NiAl on ZnO(000-1) was studied in ML-r²SCAN, where its interfacial energy per unit area (γ_int) equals -1.8 J/m^2.

Within ML-r²SCAN, Au2SiO5 in P42/nmc is found to have an orientation-averaged linear expansion coefficient α(300 K) of 5 ppm/°C.

Within ML-r²SCAN, SrH2TiF8 in Amm2 is found to have a bulk modulus B of 37 GPa.

Within ML-RPBE, a HoCu4Au(111) slab in F-43m is found to have an E_ads of CH3 (RPBE) of 0.7 eV.

CaLaAl3O7 in Cmm2 was studied in ML-r2SCAN, quasi-harmonic to first order, where its mean linear thermal expansion coefficient at room temperature from r2SCAN equals 7 ppm/°C.

Within ML-r²SCAN, the (001) surface of Ta7B4C4 in Immm is found to have a work function of 3.4 eV.

Within ML-r²SCAN, a NiPtAu3(012) slab in P21/m is found to have a work function of 5.2 eV.

A Te vacancy (V(Te)) in AgGaTeS in Cc was studied in ML-HSE (remark: further charges may be stable), where its (-/0) defect level above the top of the valence band equals 1.1 eV.

Within ML-r2SCAN+rVV10, amorphous Zr76Ba19Al5 oxynitride with 18% N (remark: a learned potential made the glass) is found to have an energy of formation of -3.2 eV/atom.

Within ML-r²SCAN, largely disordered Os3Ag on amorphous ZrO2 (remark: a learned potential made the glass; this method failed a lab check) is found to have an EWF of 4.4 eV.

Within ML-r2SCAN+rVV10, Ba6BiTe2I3 in C2/m is found to have a formation energy from the elements of -1.8 eV/atom.

amorphous S52Nb31Zr12Bi5 oxide was studied in ML-r²SCAN (remark: a learned potential made the glass), where its dielectric constant κ (static) equals 13.